| Formula | Symmetry | Theory | Result |
|---|---|---|---|
| thorium ditelluride (ThTe2) | P-3m1 | ML-r²SCAN+rVV10 and r²SCAN | hole polaron effective mass 0.86 m0 |
| TaF6 | Pnma | ML-r²SCAN+rVV10 shifted to the HSE06 gap | direct absorption edge (α = 10 μm⁻¹) 4.38 eV |